Neural-network predictions for real and hypothetical materials:

| Formula | Space group | Case | Functional | Result |
|---|---|---|---|---|
| ordered SrW1.5Mo0.5Sb2 | P-4m2 | - | ML-DFT (r2SCAN) | least unscreened plasma energy over polarisations 0.94 eV |
| La2Pt3CuGe4 | P-4m2 | - | ML-DFT (r2SCAN) | resistivity times mean free path 14.2 ×10⁻¹⁶ Ω m² |
| Li4CoF7 | Imm2 | - | ML-r2SCAN+U shifted to the HSE06 gap | efficiency of an ideal solar cell 0.5 μm thick by direct absorption 0.2 % |
| Ba2Sr(BO3)2 | R-3m | temp. 300 K | ML-DFT (r2SCAN) | frequency below which heat is carried (50%) 55.4 cm-1 |
| AuAg2 | Fm-3m | - | ML-DFT (r2SCAN) | formation energy with spin-orbit coupling 0.01 eV/atom |
| SrSnRhO6 | P312 | - | ML-r2SCAN+U shifted to the HSE06 gap | refractive index at 589 nm (across c) 2.62 |
| Mo9O23F8 | P1 | - | ML-r2SCAN+U | highest longitudinal phonon frequency at gamma 1034 cm-1 |
| I41md TaP(001) on P63/mmc AuSn(10-11) | - | - | ML-r2SCAN+rVV10 | contact potential -0.07 eV |